Output of a DFT surrogate (not first-principles results)

Ba2MoN3 in P-1; ML-DFT-r2SCAN; valence-band hole effective mass 3 m_0
BaTi0.75Ge0.25O3–LaScO3 heterointerface, (001) orientation, at the in-plane lattice constant of Sr0.5Pb0.5Sn0.5Ti0.5O3; an ML model of a dielectric-dependent hybrid with spin–orbit coupling (remark: this method failed a lab check); hole barrier from BaTi0.75Ge0.25O3 into LaScO3 0.1 eV